Properties predicted by machine learning for real and hypothetical materials (not simulated directly)

We ran ML-r2SCAN+rVV10 with HSE06 band edges on Sb(0001)/MgWO4(010) and found that its n-SBH is 1.33 eV.